Estimates, from a fitted model

For each compound: ML-estimated formation enthalpy [eV/atom]; ML-estimated atomic volume Ω [Å³]
CoCa: 0.02 24.9
SmH12O6F3: -1.62 8.90
PbBaS3: -1.14 27.5
Pt2In: -0.49 16.68
Ge4Au3: -0.01 18.78
SiAu: -0.05 17.62
Li0.95Na0.05N3: 0.03 11.28
Rb2SnBr5.54I0.46: -1.39 35.2
ZrC2: -0.48 11.36
Ag5W4 (P63mc): 0.33 16.40
Mn3Nb: -0.13 13.48
Pd6Ga23Ce4: -0.58 18.27
TeI2: -0.09 40.2
Br2ClCsHg5O8: -0.60 20.5
Pt2Sm2O7: -2.21 12.45
NdK2NaCl6: -2.41 29.2
GeO: -1.41 15.04
Cd2C: 0.58 16.28
K3BrO: -1.59 28.0
Na8SiTe6: -0.91 30.9
Co3Li (C2/m, #12): 0.00 11.32
Cu2Ge: -0.03 13.33
Rh0.03Co0.97Ge: -0.22 12.93
Ca2O5Te: -2.49 12.80